Neural-network predictions for materials that may not exist (not first-principles results):

[ML-r2SCAN+rVV10] non-crystalline 40.8Bi2O3–43.7PbO–15.5TiO2 (mol%) (remark: a learned potential made the glass): E_form = -1.53 eV atom⁻¹